CaPd2Sb2 (No. 139) / ML-r2SCAN / resistivity times mean free path along worst axis: 17.9 ×10⁻¹⁶ Ω m²
ordered ThSb0.25As0.25P0.5 (No. 187) / ML-r2SCAN / resistivity times mean free path along worst axis: 37.1 ×10⁻¹⁶ Ω m²
Y3Fe4Ge2Si4 (No. 65) / ML-r2SCAN / resistivity times mean free path along worst axis: 47.7 ×10⁻¹⁶ Ω m²
Be8SiNi6Bi4Rh (No. 87) / ML-r2SCAN / resistivity times mean free path along worst axis: 28.2 ×10⁻¹⁶ Ω m²
BiYAsO6 (No. 102) / ML-r2SCAN / resistivity times mean free path along worst axis: 185 ×10⁻¹⁶ Ω m²
Th4PN (P-6m2) / ML-r2SCAN / resistivity times mean free path along worst axis: 24.9 ×10⁻¹⁶ Ω m²
Cs2In16Ir2Au5 (No. 166) / ML-r²SCAN+rVV10 / resistivity times mean free path along worst axis: 53 ×10⁻¹⁶ Ω m²
Ti2IrPd3 (No. 194) / ML-r2SCAN / resistivity times mean free path along worst axis: 25.5 ×10⁻¹⁶ Ω m²
MnNi2Ge2 (I4/mmm) / ML-r2SCAN / resistivity times mean free path along worst axis: 17.0 ×10⁻¹⁶ Ω m²
Hf5Y2Al (No. 139) / ML-r2SCAN / resistivity times mean free path along worst axis: 21.5 ×10⁻¹⁶ Ω m²
ordered Zr1.5Ti0.5Bi (No. 71) / ML-r2SCAN / resistivity times mean free path along worst axis: 56 ×10⁻¹⁶ Ω m²
BaLaHf2N4 (No. 129) / ML-r2SCAN / resistivity times mean free path along worst axis: 49.9 ×10⁻¹⁶ Ω m²
Ta2Ti4Cr8Ga3Sn3 (No. 148) / ML-r2SCAN / resistivity times mean free path along worst axis: 54 ×10⁻¹⁶ Ω m²
Mg2SnAl3 (R-3m) / ML-r2SCAN / resistivity times mean free path along worst axis: 11.1 ×10⁻¹⁶ Ω m²
Sc4MoSi3 (No. 140) / ML-r2SCAN / resistivity times mean free path along worst axis: 31.6 ×10⁻¹⁶ Ω m²
Zr13ZnAg2 (No. 38) / ML-r2SCAN / resistivity times mean free path along worst axis: 29.7 ×10⁻¹⁶ Ω m²
Ni19Sb12 (C2) / ML-r2SCAN / resistivity times mean free path along worst axis: 27.3 ×10⁻¹⁶ Ω m²
NbNiSb (No. 62) / ML-r2SCAN / resistivity times mean free path along worst axis: 71 ×10⁻¹⁶ Ω m²
Mg5Ni (No. 123) / ML-r2SCAN / resistivity times mean free path along worst axis: 13.8 ×10⁻¹⁶ Ω m²
Tb3RhZn8 (R3m) / ML-r2SCAN / resistivity times mean free path along worst axis: 30.5 ×10⁻¹⁶ Ω m²
Pd2Ga5 (No. 15) / ML-r2SCAN / resistivity times mean free path along worst axis: 25.8 ×10⁻¹⁶ Ω m²
Th4PdAg (No. 97) / ML-r2SCAN / resistivity times mean free path along worst axis: 18.9 ×10⁻¹⁶ Ω m²
LaY2Hf3 (No. 123) / ML-r2SCAN / resistivity times mean free path along worst axis: 33.6 ×10⁻¹⁶ Ω m²
Ba4Ga24CuPd3 (No. 83) / ML-r2SCAN / resistivity times mean free path along worst axis: 50 ×10⁻¹⁶ Ω m²
La2In5Zn5 (No. 12) / ML-r²SCAN+rVV10 / resistivity times mean free path along worst axis: 29.4 ×10⁻¹⁶ Ω m²
CeHg2Bi (No. 123) / ML-r2SCAN / resistivity times mean free path along worst axis: 18.3 ×10⁻¹⁶ Ω m²
ScPd5 (No. 189) / ML-r2SCAN / resistivity times mean free path along worst axis: 16.2 ×10⁻¹⁶ Ω m²
SrMg3Al (No. 11) / ML-r2SCAN / resistivity times mean free path along worst axis: 29.4 ×10⁻¹⁶ Ω m²
La3Mg3IrIn2 (P-62m) / ML-r2SCAN / resistivity times mean free path along worst axis: 25.3 ×10⁻¹⁶ Ω m²
Sc8PdNi2 (C2/m) / ML-r2SCAN / resistivity times mean free path along worst axis: 43.7 ×10⁻¹⁶ Ω m²
Si2Mn3Ir3 (No. 6) / ML-r2SCAN / resistivity times mean free path along worst axis: 40.5 ×10⁻¹⁶ Ω m²
Ba2Ag3Ge2 (No. 63) / ML-r2SCAN / resistivity times mean free path along worst axis: 53 ×10⁻¹⁶ Ω m²